Machine-learning estimates, not calculations

When Na on Zr's site next to a vacancy of O in monoclinic ZrO2 (space group P21/c) is calculated with ML-predicted HSE06, the E_b (Fermi level at the host's own trapped hole's level, energy released on pairing) is 0.44 eV.

We ran ML-predicted HSE06 on the Hf–La complex (HfZn–LaZn) in monoclinic IGZO (space group P2/m, No. 10) (compositionally ordered alloy) and found that its E_b (neutral defects, energy released on pairing) is -0.41 eV.